Source of all values: a machine-learned model estimating the named method's output, not calculations or measurements. Some random noise has been added.

If ML-predicted r2SCAN is used for Co at an interstitial site at the interface of Si(001) with an overlayer of HfGe2 (remark: an idealized interface), the resulting segregation energy per dopant atom is -2.2 eV.
With exchange and correlation described by ML-predicted r2SCAN, the relaxed adhesion energy (work per area to split the interface, minimized over which surface keeps the impurity) for In(101) on TiSi-ended Mn5Si3-type Ti5Si3(0001) with 0.75 ML of N between them (remark: not checked against measurements) is 0.93 J/m².
The value we adopt for the ML-predicted HSE06 binding energy (neutral pair relative to its separate neutral parts, positive if bound) of BN (P63/mmc) containing the Mo_B substitutional defect and the W_i defect as nearest neighbours is about 2.0 eV.
With ML-predicted HSE06, the vacancy-dopant cluster binding energy (amount by which the neutral cluster lies below all its isolated neutral parts) for a vacancy whose nearest neighbours include two Te and one Sn in Ge (Fd-3m) is about 5.0 eV.
Next is a substitutional Be atom at the buried interface of LaZn4-covered Si(001) (remark: an idealized interface), where ML-predicted r2SCAN puts the interface segregation energy (referenced to the dopant inside the semiconductor, negative if the best interface site attracts it) at -1.81 eV.
The table lists the ML-predicted r2SCAN impurity-modified work of separation for a film of Ca(001) on Hf-ended aluminium diboride-type HfB2(0001) with C at 4.3 atoms per nm² at the interface (remark: not checked against measurements) as about 2.64 J/m².
The ML-predicted HSE06 prediction for the complex binding energy (sum of the two neutral formation energies minus that of the neutral pair) of the Hf_Si substitutional defect with an interstitial Fe atom as its nearest neighbour in SiGe (F-43m) is 0.55 eV.
In the ML-predicted r2SCAN description of the Cl interstitial in the interfacial region of Mo3Ge (A15)/Ge(110) (remark: an idealized interface), the bulk-to-interface transfer energy (dopant energy at the best interface site minus that in the semiconductor) is -2.1 eV.
The relaxed work of separation obtained with ML-predicted r2SCAN+rVV10 for the Os(0001)/PbF2(110) (fluorite structure) interface after the addition of 5.1e14 atoms/cm² of O (remark: this method failed a lab check: a work of adhesion's change between two substrates) is about 0.5 J/m².
For the relaxed film-substrate work of separation of an interface holding 1.1e15 atoms/cm² of H between CuAu(101) and anti-CdI2-type Ta2C(01-11) (remark: this method has passed no lab check, and failed one on pairs that react), ML-predicted r2SCAN+rVV10 yields 1.65 J/m².
The value we adopt for the ML-predicted r2SCAN interface segregation energy (lowest-energy interface site minus semiconductor bulk site) of a substitutional Bi atom at the interface of Si(001) with an overlayer of ScCu (relaxed from COD 1523972) (remark: an idealized interface) is -1.02 eV.
For C substituting for Si where Be5Au meets Si(001) (remark: an idealized interface), the segregation energy per dopant atom expected from ML-predicted r2SCAN is -0.6 eV.
